Te2S3 (P1) | ML-r²SCAN | mh: 0.70 m₀
Hg3Br2 (Fdd2) | ML-r2SCAN+rVV10 | mh: 0.93 m₀